Estimated by a model fitted to DFT

compound, method, remark, result
B2 TiRe(110) on a hexagonal Pt2B(0001) substrate, ML-estimated r²SCAN+rVV10, -, work of separation per unit area 5.31 J m-2
tetragonal W5Si3(100) on a rhombohedral IrF3(10-11) substrate, ML-estimated r²SCAN+rVV10, this method failed a lab check: work of separation, work of separation per unit area 3.34 J m-2
cubic ThN(111) on a trigonal AlPO4(0001) substrate, ML-estimated r²SCAN+rVV10, this method failed a lab check: work of separation, work of separation per unit area 2.5 J m-2
tetragonal WB(001) on a TiSi2(010) (Cmcm) substrate, ML-estimated r²SCAN+rVV10, -, work of separation per unit area 4.14 J m-2
hexagonal Zn(0001) on a cubic YMg(111) substrate, ML-estimated r²SCAN+rVV10, -, work of separation per unit area 2.06 J m-2
cubic ScSe(100) on a B2 VTc(100) substrate, ML-estimated r²SCAN+rVV10, -, work of separation per unit area 2.47 J m-2
R-3m Sb(0001) on Cmcm ScSi(001), ML-estimated r²SCAN+rVV10, -, work of separation per unit area 0.93 J m-2
C15 NdPt2(111) on a hexagonal BeO(0001)B substrate, ML-estimated r²SCAN+rVV10, this method failed a lab check: work of separation, work of separation per unit area 2.54 J m-2
C2/m Ni3Sn4(100) on R32 Ni3S2(10-11), ML-estimated r²SCAN+rVV10, -, work of separation per unit area 2.13 J m-2
Pm-3m YbHg(110) on P6/mmm HfB2(10-11), ML-estimated r²SCAN+rVV10, -, work of separation per unit area 2.41 J m-2
tetragonal CuAlSe2(101) on a monoclinic HfO2(10-1) substrate, ML-estimated r²SCAN+rVV10, -, work of separation per unit area 1.23 J m-2
CsCl-type TbZn(110) on a pyrochlore Ca2Ta2O7(110) substrate, ML-estimated r²SCAN+rVV10, this method failed a lab check: work of separation, work of separation per unit area 1.68 J m-2
P6/mmm ThIr5(11-21) on R-3c Al2O3(01-12), ML-estimated r²SCAN+rVV10, this method failed a lab check: work of separation, work of separation per unit area 2.19 J m-2
hexagonal Nd(0001) on a trigonal IrGe4(0001) substrate, ML-estimated r²SCAN+rVV10, -, work of separation per unit area 3.09 J m-2
cubic LaMg2(111) on a tetragonal Ir3Si(101) substrate, ML-estimated r²SCAN+rVV10, -, work of separation per unit area 3.74 J m-2
Ce(001)–TaC(110) (rock salt structure) interface, ML-estimated r²SCAN+rVV10, "this method has passed no lab check, and failed one on pairs that react", interface separation energy 4.5 J m-2
P-6m2 NbN(10-12) on Fm-3m SnTe(110), ML-estimated r²SCAN+rVV10, this method failed a lab check: work of separation, work of separation per unit area 2.16 J m-2
orthorhombic Ta3N5(001) on an orthorhombic CsS(011) substrate, ML-estimated r²SCAN+rVV10, -, work of separation per unit area 0.81 J m-2
rhombohedral CdCl2(0001) on a trigonal Sm2O2S(01-11) substrate, ML-estimated r²SCAN+rVV10, -, work of separation per unit area 0.34 J m-2
hexagonal Tc(10-11) on an orthorhombic BaI2(100) substrate, ML-estimated r²SCAN+rVV10, this method failed a lab check: work of separation, work of separation per unit area 1.03 J m-2
hexagonal Na3P(0001) on a trigonal Ge2Sb2Te5(0001) substrate, ML-estimated r²SCAN+rVV10, -, work of separation per unit area 0.47 J m-2
hexagonal Nb2AlC(0001) on a fcc Pd(111) substrate, ML-estimated r²SCAN+rVV10, -, work of separation per unit area 5.51 J m-2
Fddd TiSi2(111) on Pnnm InS(100), ML-estimated r²SCAN+rVV10, this method failed a lab check: work of separation, work of separation per unit area 0.6 J m-2
cubic RuAl(100) on a cubic ZrO2(111) substrate, ML-estimated r²SCAN+rVV10, this method failed a lab check: work of separation, work of separation per unit area 2.15 J m-2
orthorhombic PtSi(101) on a CsCl-type YbPd(111) substrate, ML-estimated r²SCAN+rVV10, -, work of separation per unit area 3.06 J m-2
tetragonal Mo5Si3(101) on a trigonal SiO2(10-10) substrate, ML-estimated r²SCAN+rVV10, this method failed a lab check: work of separation, work of separation per unit area 3.07 J m-2
body-centered tetragonal In(001) on an anti-ThCr2Si2-type Gd2BiO2(101) substrate, ML-estimated r²SCAN+rVV10, -, work of separation per unit area 0.72 J m-2
Pm-3m LaPd3(111) on Pmn21 Cu2MgSiS4(110), ML-estimated r²SCAN+rVV10, this method failed a lab check: work of separation, work of separation per unit area 1.26 J m-2
Ti(0001)–TaN-terminated Ta2N(10−11) (ε-Fe2N structure) interface, ML-estimated r²SCAN+rVV10, "this method has passed no lab check, and failed one on pairs that react", interface separation energy 4.56 J m-2
hexagonal ScTe(10-13) on an α-Pt2Si(101) substrate, ML-estimated r²SCAN+rVV10, -, work of separation per unit area 2.69 J m-2
cubic RbCl(100) on a cubic ScPtSb(100) substrate, ML-estimated r²SCAN+rVV10, -, work of separation per unit area 0.53 J m-2
tetragonal ZnGa2S4(100) on a rhombohedral Ga2O3(01-12) substrate, ML-estimated r²SCAN+rVV10, -, work of separation per unit area 0.38 J m-2